Calculated results with some random noise added

We ran approximate HSE06 on the +1 state of interstitial Cl atoms in Sc2O3 (bixbyite) and found that its long-range migration barrier (in all three dimensions) is 1.91 eV. When interstitial Sn [+4] in rock-salt MgO is calculated with approximate r2SCAN, the long-range migration barrier (in all three dimensions) is 3.21 eV. We ran approximate HSE06 on interstitially diffusing Zr [+2] in bixbyite Y2O3 (remark: If the spin changes on the way, to 2 unpaired electrons, the barrier in r2SCAN could be as low as 2.01 eV; If the spin changes on the way, to 2 unpaired electrons, the barrier in HSE06 could be as low as 1.94 eV) and found that its migration barrier (in all three dimensions) is 1.85 eV. When the -1 state of Al(Zn) diffusing via V(Zn) in ZnSe (F-43m) (zinc-blende) is calculated with approximate r2SCAN, the energy barrier for diffusion (excluding formation) (in all three dimensions) is 1.61 eV. When Sb in interstitial configuration in the -1 charge state in BN (F-43m) (zinc-blende) is calculated with approximate r2SCAN, the kinetic barrier to long-range diffusion (in all three dimensions) is 5.2 eV. We ran approximate HSE06 on C_O bound to a nearest-neighbour O vacancy [0] in rutile TiO2 (remark: The test that the top is a first-order saddle didn't settle) and found that its activation energy for migration (in all three dimensions) is 1.29 eV. We ran approximate r2SCAN on Au atom at an interstitial site, q = +1 in InGaAs2 (P-4m2) (ordered zinc-blende) and found that its migration barrier (within the (0 0 1) plane) is 0.42 eV. When interstitial In diffusion in CaF2 (Fm-3m) (fluorite-type, charge +3) is calculated with approximate r2SCAN (remark: r2SCAN's barrier changed by -0.52 eV from the smaller supercell to the larger, so it may not be converged in the cell's size; In r2SCAN a form with the displaced host atom further from the guest, or the host further rearranged, lies up to 0.4 eV below the lowest compact form; The lowest form's or the saddle's largest moves, in the smaller cell and then in HSE06, add up to over 0.8 Å, so HSE06's value is less sure), the diffusion barrier (in all three dimensions) is 2.38 eV. When interstitial Co diffusion in Si (Fd-3m) (diamond-cubic, charge +1, unpaired electrons: 2) is calculated with approximate r2SCAN, the kinetic barrier to long-range diffusion (in all three dimensions) is 0.26 eV. We ran approximate HSE06 on the Cu_Zn–V_Zn complex carrying total charge -2 in ZnS (zinc-blende, unpaired electrons: 1) and found that its energy barrier for diffusion (excluding formation) (in all three dimensions) is 1.23 eV. When migration of interstitial nitrogen in TiC (Fm-3m) (rock-salt) is calculated with approximate r2SCAN, the kinetic barrier to long-range diffusion (in all three dimensions) is 3.11 eV. We ran approximate HSE06 on Pt atom at an interstitial site in the +2 charge state in YOF (rhombohedral) (remark: In r2SCAN the search met a form with two or more host atoms on other elements' sites, 2.5 eV under the path's top; The r2SCAN search in 96 sites also met a path whose top is at only about 2.0 eV) and found that its migration energy (within the (0 0 1) plane) is 2.49 eV.